Surrogate-model predictions

R3m KBrO3(11-20) on P-3m1 BaMg2P2(10-11) | ML-r2SCAN+rVV10 | work of separation 0.63 J/m²
PdSi(011) [Pnma] on top of Hf3Ge2(100) [P4/mbm] | ML-r2SCAN+rVV10 | work of separation 3.09 J/m²
Ta2C(10-10) [P-3m1] on top of Cu2ZnSiS4(010) [Pmn21] | ML-r2SCAN+rVV10 (remark: this method failed a lab check: work of separation) | work of separation 2.24 J/m²
Rh2P(100) [Fm-3m] on top of AlInN2(110) [Pmc21] [wurtzite (10-10)] | ML-r2SCAN+rVV10 (remark: this method failed a lab check: work of separation) | work of separation 2.97 J/m²